crystal; theory; result
In0.125Al0.4375Ga0.4375Sb/ZnMgTe (Zn fraction 0.8125) heterojunction grown on GaSb(001); ML-HSE06 + spin-orbit coupling; estimated bandgap of In0.125Al0.4375Ga0.4375Sb 1.09 eV
Si0.28125Ge0.71875/Si0.40625Ge0.59375 on Ge(001); ML-HSE06 + spin-orbit coupling; estimated bandgap of Si0.28125Ge0.71875 0.77 eV